Estimates, from a fitted model

For each compound: ML-estimated enthalpy of formation from the elements [eV/atom]; ML-estimated thermal conductivity [W/(cm K)]; ML-estimated modulus of rigidity [GPa]
RbAs3: -0.28 0.0117 7.6
Mn2Ni: -0.13 0.253 67
Ti2O (dititanium oxide): -1.96 0.276 107
NdLiF4: -4.04 0.0409 34.2
CaGaPtO4F: -2.12 0.0342 52
K2MgF6: -2.76 0.0242 14.1
CeZn4: -0.33 0.179 33.7
monoclinic Sc2Ti2O7 (C2/m): -3.54 0.0471 59
Li2Be3O4: -2.72 0.103 83
EuSiO3 (europium(II) metasilicate): -3.36 0.0414 49.5
Sc2Sn2O7: -2.85 0.0326 102
NaRh: 0.10 0.494 28.3
monoclinic WPt3 (C2/m): -0.24 0.220 124
PH4ReO4: -1.31 0.0222 14.4
Pr2SiSeO4: -3.30 0.0231 52
Si2Pd: -0.33 0.295 46.9